Learned estimates of DFT results (not simulated directly)

According to ML-DFT (r2SCAN), Zr2Co3NiSn4 (space group #21) has an elastic modulus (E) of 135 GPa.

At the ML-DFT (r2SCAN) level, magnesium scandium sulfide (MgSc2S4) (space group #8) shows an elastic modulus (E) of 92 GPa.

At the ML-DFT-PBEsol level, ScRh2IrB (space group #123) shows an elastic modulus (E) of 287 GPa.

According to ML-DFT (r2SCAN), Ba2PdAuSi4 (space group #38) has an elastic modulus (E) of 101 GPa.